Estimated by a model fitted to DFT

## m-hafnium oxide, Na interstitial adjacent to the Hf vacancy
surrogate HSE06 results
remark: shallow levels aren't counted
(+1/0) thermodynamic transition level above the valence band edge: 1.52 eV